Surrogate-model predictions for real and hypothetical materials (not simulated directly):

Calculations on Mo2HfAc2O11 [P3_121] with ML-r²SCAN yield a static permittivity of 14.3.
With ML-r²SCAN, we obtain for the Ca–Ce exchange defect in V2Ce3Ca5Li5O5 [R-3m] (charge: 0) an energy to exchange two nearby atoms of 0.03 eV.
Calculations on TiAl (101) bonded to LiF (110) with ML-r²SCAN+rVV10 with HSE06 band edges yield an electron barrier of 4.95 eV.
With ML-r²SCAN+rVV10, we obtain for Sr3PN [Pnma] (at 300 K) an isotopically pure lattice thermal conductivity of 2.03 W/(m K).
With ML-HSE06, we obtain for the RbFr3S6O2 (211) surface [C2] (from the bulk band edges) an ionization potential of 4.53 eV.
With ML-r²SCAN+rVV10, we obtain for Ni (111) bonded to NaTaO3 (010) (remark: this method failed a lab check) a work of separation of 0.75 J/m².
With ML-r²SCAN+rVV10, we obtain for AgIr2La4 [R-3m] a plasma frequency of 3.42 eV.
Calculations on the Sn_Sr defect in Sn2CaSr2N8 [Cm] with ML-r²SCAN with HSE06 band edges (remark: further charges may be stable) yield a transition level above valence band (+1/0) of 0.53 eV.
With ML-HSE06, we obtain for PaHfInO6 [Pna2_1] a static permittivity of 22.1.
Calculations on OsKCl6 [P4_2/m] with ML-r²SCAN+rVV10 yield a hole mass of 5.0 m_e.
Calculations on Zn6Ba8GeP [Pmm2] with ML-r²SCAN yield an energy of formation of -0.40 eV per atom.
Calculations on the (001) surface of W3Rh3Pt2 [Pmmm] with ML-r²SCAN yield a work function of 4.92 eV.
With ML-r²SCAN+rVV10, we obtain for As6S5 [P1] an energy of formation of -0.10 eV per atom.
With ML-r²SCAN+rVV10 with HSE06 band edges, we obtain for Cu (111) on top of In4Sn3O12 (001), fit 2 (remark: this method failed a lab check) an electron barrier of -0.17 eV.
Calculations on the KH2VO4 (110) surface [Fdd2] with ML-r²SCAN yield an ionization potential of 6.93 eV.
Calculations on the WAlF6 (10-14) surface [R-3] (from the bulk band edges) with ML-HSE06 yield an ionization potential of 7.17 eV.